Predictions of a model fitted to DFT for possibly hypothetical materials (not first-principles results)

crystal & space group & case & theory & remark & result \\
\hline
In0.5Ga0.5P/Si0.75Ge0.25 on GaAs0.6875Sb0.3125(001) & - & - & ML-HSE06 with spin–orbit coupling & this method failed a lab check & valence band offset ΔEv (positive if lower in Si₀.₇₅Ge₀.₂₅) -0.4 eV \\
BaCa2VF8 & P-3 & - & ML-r2SCAN+U and HSE06 & - & total (electronic + ionic) dielectric constant 10 \\
hexagonal Zr₂Be₂Cl & P6₃/mmc, No. 194 & - & ML-r²SCAN & - & K0 91 GPa \\
orthorhombic Lu₂SiO & Cmcm, No. 63 & (110) surface plane & ML-r²SCAN & - & surface energy σ 1.2 J m-2 \\
amorphous Nb46La30Si24 oxide & - & - & ML-r2SCAN with HSE06's shift & a learned potential made the glass; this method failed a lab check & estimated E_Tauc 4.6 eV \\
bct In(101)/corundum-type Cr₂O₃(01-12) junction & - & - & ML-r2SCAN+rVV10 & this method failed a lab check & work of separation (WoS) 0.9 J m-2 \\
rhombohedral Sr₂RhRuO₆ & R-3, No. 148 & - & ML-r²SCAN & - & electron effective mass m* 1.3 m_0 \\
InSb₀.₁₂₅As₀.₈₇₅/Ga₀.₃₁₂₅In₀.₆₈₇₅As heterostructure (substrate: InAs(001)) & - & - & ML-HSE06 with spin–orbit coupling & this method failed a lab check & conduction band offset ΔEc (positive if lower in InAs₀.₈₇₅Sb₀.₁₂₅) 0.0 eV \\